Output of a DFT surrogate for known or invented materials:

| crystal | symmetry | system | method | remark | result |
|---|---|---|---|---|---|
| Zr3GaC4 | #221 | V_C migration, path: the easiest | ML-r²SCAN on a learned potential's paths | - | migration barrier 1.71 eV |
| Sr3GeTe(102) surface | #62 | - | ML-r²SCAN+rVV10 | - | ionization potential 2.64 eV |
| Mg3Mo3H2Pt3O19 | P-1 | - | ML-r²SCAN+rVV10 | - | formation enthalpy -1.79 eV atom⁻¹ |
| NiAgSn | #63 | - | ML-r²SCAN | - | formation enthalpy -0.04 eV atom⁻¹ |
| GdScO3 | R-3c | - | ML-r²SCAN | - | isotope-pure κ_ph at T = 300 K, averaged over directions (BTE, r2SCAN) 2.60 W/(m K) |
| P21/c As2Se3(010) on P41212 SiO2(001), fit 2 | - | - | ML-r²SCAN+rVV10 | this method failed a lab check | work of separation W_sep 0.77 J/m^2 |
| OsO2 deposited on BeTe(110) | - | - | ML-r²SCAN with HSE06 band edges | this method failed a lab check | electron injection barrier 2.17 eV |
| cubic ScN(100) covered by cubic SnTe(110) | - | - | ML-r²SCAN+rVV10 with HSE06 band edges | - | ΔE_v (SnTe relative to ScN) 0.73 eV |
| Hf2ThO6 | #51 | - | ML-r²SCAN0 | - | high-frequency dielectric constant 4.08 |
| Al2SiO5(001) (andalusite structure) with a Cr(110) overlayer | - | - | ML-r²SCAN+rVV10 with HSE06 band edges | - | electron injection barrier 3.20 eV |
| LaNi3 deposited on CdSe(0001) | - | - | ML-r²SCAN with HSE06 band edges | this method failed a lab check | electron injection barrier -0.63 eV |
| MgCu2P | #139 | - | ML-r²SCAN | - | predicted E_g 0.00 eV |
| amorphous S72Al28 oxynitride with 18% N | - | - | an ML model of a learned potential | - | mass density (ρ) 2.95 g cm⁻³ |
| Cs2Li2GeO4(010) surface | #2 | from the bulk band edges | ML-r²SCAN | - | ionization potential 3.28 eV |
| CsScW2O8 | #164 | - | ML-r²SCAN+rVV10 | - | bulk modulus 36.7 GPa |
| MgCo4H5 | #87 | - | ML-r²SCAN | - | bulk modulus 150 GPa |